Rough figures, taken from calculations and perturbed at random.

Turning to the Ga vacancy adjacent to a B atom occupying a Ga lattice site in gallium monoarsenide (GaAs) (remark: B_Ga–v_Ga can rearrange into a lower defect), the approximate HSE06 hybrid DFT (-2/-3) thermodynamic transition level below the conduction band edge amounts to 0.19 eV.
Question: For a-Ti0.33Si0.67/Si contact sample #3 with Si-site B in the film (site #3, neighbors 2 × Ti, 4 × Si), what is the energy of segregation from the bulk in approximate r²SCAN (VASP, relaxed)? Answer: about -0.3 eV.
For Al0.125Ga0.875As0.5P0.5/Al0.3125Ga0.6875As on GaAs(001), the Ec(Al0.3125Ga0.6875As) - Ec(Al0.125Ga0.875As0.5P0.5) at the approximate HSE06+SOC level of theory is 0.15 eV.
The approximate HSE06 hybrid DFT number for the (-1/-3) thermodynamic transition level above the valence band edge of a Mg atom occupying a Zr lattice site adjacent to a La atom occupying a Zr lattice site in baddeleyite (zirconium(IV) oxide) (remark: the host may rearrange around La_Zr–Mg_Zr(-1)) is 1.5 eV.
Q: What is the approximate HSE06 hybrid DFT maximum E_saddle among steps that move the dopant for V_P-mediated N_P diffusion in indium monophosphide (InP) (q = +1)? A: 2.69 eV.
Method: approximate HSE06 hybrid DFT; property: segregation energy from bulk Ge; structure: the Cl interstitial at the interface between the Ge layer and the underlying Si0.25Ge0.75(001) (1.59×10¹⁴ per cm²) (remark: another sort of site lies lower; the alloy is an ordered stand-in); value: -0.2 eV.
Based on approximate HSE06 hybrid DFT, the complex binding energy for neutral defects (positive if bound) for the N vacancy adjacent to a Zr atom occupying an Al lattice site in aluminium nitride (AlN) is estimated at 2.23 eV.
For Mg in place of Al, Ga or In at the interface of In0.5Al0.5As on In0.5Ga0.5As(001) (0.72×10¹⁴ per cm²), the segregation energy E_seg from the In0.5Ga0.5As interior expected from approximate r2SCAN meta-GGA is 0.11 eV.
System: the Cd vacancy adjacent to a P atom occupying a Te lattice site in cadmium(II) telluride (CdTe) (remark: the host may rearrange around P_Te–v_Cd(0); the host may rearrange around P_Te–v_Cd(-1); P_Te–v_Cd can rearrange into a lower defect); functional: approximate r2SCAN meta-GGA; metastable (0/-1) thermodynamic transition level above the valence band edge: about 0.29 eV.
